Formula & Symmetry & Method & Unscreened Drude ħω_p [eV] \\
\hline
BiPdRhZn & F$\bar{4}$3m, No. 216 & ML-r2SCAN & 5.59 \\
CrHfSe$_{4}$ & C2/m, No. 12 & ML-r2SCAN+rVV10 & 2.59 \\
NbRuTi & Cmcm, No. 63 & ML-r2SCAN & 4.83 \\
Mg$_{3}$OTi$_{3}$ & Fd$\bar{3}$m, No. 227 & ML-r2SCAN & 1.78 \\